Machine-learning estimates, not calculations

P-3m1 HfSe2(0001) on P-3m1 BaMg2P2(0001) / surrogate r2SCAN+rVV10 / interface separation energy: 0.47 J/m²
Cmce Ga(100) on Cmcm NbB(111) / surrogate r2SCAN+rVV10 / interface separation energy: 2.9 J/m²
AlF3(10-14) (R-3c) on a SrS2(112) (I4/mcm) substrate / surrogate r2SCAN+rVV10 / interface separation energy: 0.88 J/m²
W(100) (Im-3m) on an IrGe4(10-11) (P3121) substrate / surrogate r2SCAN+rVV10 / interface separation energy: 4.12 J/m²
TaB(010) (Cmcm) on a SrZnO2(100) (Pnma) substrate / surrogate r2SCAN+rVV10 (remark: this method failed a lab check: work of separation) / interface separation energy: 2.22 J/m²
RbHoSe2(11-20) (R-3m) on a RbNdO2(0001) (R-3m) substrate / surrogate r2SCAN+rVV10 / interface separation energy: 0.44 J/m²
GaSe(0001) (P-6m2) on a BaF2(111) (Fm-3m) substrate / surrogate r2SCAN+rVV10 / interface separation energy: 0.23 J/m²
NiSi(001) (Pnma) on an InSe(0001) (R3m) substrate / surrogate r2SCAN+rVV10 (remark: this method failed a lab check: work of separation) / interface separation energy: 0.46 J/m²
NbPd3(001) (I4/mmm) on an InGaN2(010) (Pmc21) [wurtzite (10-10)] substrate / surrogate r2SCAN+rVV10 (remark: this method failed a lab check: work of separation) / interface separation energy: 3.27 J/m²
Ag(100) (Fm-3m) on an InP(111)B (F-43m) substrate / surrogate r2SCAN+rVV10 (remark: this method failed a lab check: work of separation) / interface separation energy: 1.43 J/m²
Pm-3m TmAu(111) on P63/mmc BN(0001) / surrogate r2SCAN+rVV10 (remark: this method failed a lab check: work of separation) / interface separation energy: 0.63 J/m²
NdGa2(10-12) (P6/mmm) on a PtSi(100) (Pnma) substrate / surrogate r2SCAN+rVV10 / interface separation energy: 2.66 J/m²
YSe(100) (Fm-3m) on an YNiSb(100) (F-43m) substrate / surrogate r2SCAN+rVV10 (remark: this method failed a lab check: work of separation) / interface separation energy: 1.12 J/m²
P63/mmc Cd(10-11) on Pnma SrCaGe(001) / surrogate r2SCAN+rVV10 (remark: this method failed a lab check: work of separation) / interface separation energy: 1.3 J/m²
MoP2(010) (Cmc21) on a MgSe(100) (Fm-3m) substrate / surrogate r2SCAN+rVV10 (remark: this method failed a lab check: work of separation) / interface separation energy: 0.34 J/m²
CuS2(110) (Pa-3) on a KErS2(10-14) (R-3m) substrate / surrogate r2SCAN+rVV10 (remark: this method failed a lab check: work of separation) / interface separation energy: 0.61 J/m²
SnO2(100) (P42/mnm) on a Ca4P2O(001) (I4/mmm) substrate / surrogate r2SCAN+rVV10 / interface separation energy: 0.94 J/m²
La(111)–W2C(101) interface / surrogate r2SCAN+rVV10 (remark: this method has passed no lab check, and failed one on pairs that react) / work of interfacial separation per unit area: 3.24 J/m²
ScSe(100) (Fm-3m) on a Ba2OTe(001) (P4/nmm) substrate / surrogate r2SCAN+rVV10 (remark: this method failed a lab check: work of separation) / interface separation energy: 0.29 J/m²
I41/amd Mo2N(001) on F-43m NbRuSb(110) / surrogate r2SCAN+rVV10 (remark: this method failed a lab check: work of separation) / interface separation energy: 3.01 J/m²
Pa-3 MgSe2(110) on I-42d AgAlSe2(101) / surrogate r2SCAN+rVV10 / interface separation energy: 0.77 J/m²
Sc5Ge3(10-10) (P63/mcm) on a TiB(001) (Pnma) substrate / surrogate r2SCAN+rVV10 / interface separation energy: 3.17 J/m²
Fm-3m YH2(111) on Cmcm ZrGe2(010) / surrogate r2SCAN+rVV10 / interface separation energy: 2.38 J/m²
Nb3Au(111) (Pm-3n) on a NbTe2(20-1) (C2/m) substrate / surrogate r2SCAN+rVV10 / interface separation energy: 2.41 J/m²
Ni2In3(10-10) (P-3m1) on a TaP(001) (I41md) substrate / surrogate r2SCAN+rVV10 / interface separation energy: 3.71 J/m²
Ni2In3(10-10) (P-3m1) on a HfZrO4(10-2) (P21) [ferroelectric hafnia (210)] substrate / surrogate r2SCAN+rVV10 (remark: this method failed a lab check: work of separation) / interface separation energy: 1.17 J/m²
SnO2(101) (P42/mnm) on a CuAlO2(11-20) (P63/mmc) substrate / surrogate r2SCAN+rVV10 / interface separation energy: 1.89 J/m²
Fm-3m Al(100) on P63/mmc Ti3SiC2(10-12) / surrogate r2SCAN+rVV10 / interface separation energy: 2.77 J/m²
P63mc CdS(11-20) on Fm-3m Xe(100) / surrogate r2SCAN+rVV10 / interface separation energy: 0.16 J/m²
Au(001)–Ta2C(01−12) interface / surrogate r2SCAN+rVV10 (remark: this method has passed no lab check, and failed one on pairs that react) / work of interfacial separation per unit area: 3.51 J/m²
Al(001)–TaN-terminated tungsten carbide-type TaN(10−11) interface / surrogate r2SCAN+rVV10 (remark: this method has passed no lab check, and failed one on pairs that react) / work of interfacial separation per unit area: 3.03 J/m²
MgPd(110) (Pm-3m) on a Ti3SiC2(10-12) (P63/mmc) substrate / surrogate r2SCAN+rVV10 / interface separation energy: 2.59 J/m²